Formula & Symmetry & Theory & Plasma energy ħω_p [eV] \\
\hline
CuMoTi$_{2}$ & R$\bar{3}$m & ML-r2SCAN meta-GGA & 4.30 \\